A fitted model's guesses for materials that may not exist

When the Ge/a-MgO$_{0.86}$N$_{0.1}$ interface is calculated with ML-r2SCAN with hybrid band edges (remark: a learned potential made the glass; this method failed a lab check), the electron tunneling barrier is 1.71 eV.
We ran ML-r2SCAN with hybrid band edges on the monolayer WS$_2$/a-La$_{0.7}$Ti$_{0.3}$ON$_{0.43}$ interface (remark: a learned potential made the glass; this method failed a lab check) and found that its electron tunneling barrier is 2.52 eV.